In0.6875Ga0.3125As/AlAs on Ge(110) | ML-HSE06 with spin–orbit coupling (remark: this method failed a lab check) | electron barrier from the first layer into the second 0.55 eV
SrAu2Zn3 in C2/m | ML-DFT (r2SCAN) | plasma frequency 4.68 eV